Estimated by a model fitted to DFT

Formula & Space group & Case & Method & Remark & Result \\
\hline
cubic indium oxide & - & nearest-neighbor Sc_In–Li_In pair & ML-predicted HSE06 & - & complex binding energy for Li_In′ + Sc_In× → (Li_In-Sc_In)′ (energy cost of separating the pair) 0.29 eV \\
rutile titanium dioxide & - & titanium-vacancy-assisted migration of titanium-site tantalum, charge state -3 & ML-estimated r²SCAN & - & migration barrier 2.45 eV \\
HZO & Pc & nearest-neighbor Mnᵢ–V_Zr pair, chemically ordered alloy & ML-predicted HSE06 & shallow levels aren't counted & E(3-/4-) - E_VBM 4.89 eV \\
wurtzite ZnO & P63mc & Re on Zn's site next to a vacancy of O & ML-estimated HSE06 & shallow levels aren't counted & E(4+/3+) - E_VBM 0.4 eV \\